# Approximate values from a learned model (not first-principles results)

With ML-r2SCAN+rVV10 with HSE06 band edges, we obtain for Zn(101̄0)/1L HfS₂ (remark: this method failed a lab check) an n-type Schottky barrier height of 0.29 eV.
With ML-r2SCAN+rVV10, we obtain for NiAl(110) in contact with matlockite-type LaOCl(001) (remark: this method failed a lab check) an ideal work of separation (W_sep) of 0.26 J m⁻².
Calculations on BeP₂O₆ (beryllium metaphosphate) (P2₁/c, monoclinic) with ML-HSE yield an estimated E_g of 8.34 eV.
With ML-r²SCAN, we obtain for GaSeS (P21/c) an effective mass of holes of 1.31 m_0.
Calculations on a Ni_Ga center in TmGaO₃ (P1, triclinic) with ML-HSE (remark: further charges may be stable; 4f levels left out) yield a transition level ε(0/-) measured from the VBM of 1.64 eV.
With ML-r²SCAN, we obtain for In₂PtTeO₆ (P3̄m1, trigonal) (temperature: 300 K) an isotope-pure lattice thermal conductivity (LTC) of 8.8 W/m·K.
Calculations on a Si₀.₃₁₂₅Ge₀.₆₅₆₂₅Sn₀.₀₃₁₂₅/AlP₀.₅₆₂₅As₀.₄₃₇₅ heterostructure grown on AlAs₀.₆₂₅P₀.₃₇₅(001) with ML-HSE06 + spin-orbit coupling (remark: this method failed a lab check) yield a ΔE_c (AlAs₀.₄₃₇₅P₀.₅₆₂₅ relative to Si₀.₃₁₂₅Ge₀.₆₅₆₂₅Sn₀.₀₃₁₂₅) of -0.26 eV.
Calculations on Sm₂Mn₂O₇ (Fd3̄m, cubic) with ML-r2SCAN+U yield a formation enthalpy of -2.85 eV per atom.